Values estimated by a neural network for possibly hypothetical materials:

formula; space group; case; theory; remark; result
monolayer BiOBr contacted by V(110); -; -; ML-r2SCAN+rVV10 with HSE06 band edges; this method failed a lab check; n-type Schottky barrier -0.59 eV
C2/m CuAl(11-2) on P-4m2 InGaSb2(100) [zincblende (110)]; -; -; ML-r2SCAN+rVV10; this method failed a lab check; work of separation 1.37 J/m²
LiSc4O5; I4/m; (231) facet; ML-r²SCAN; -; work function φ 2.69 eV
a-P2O5-TiO2 (molar ratio 75.4:24.6); -; -; ML-r²SCAN; a learned potential made the glass; DC dielectric constant 7.10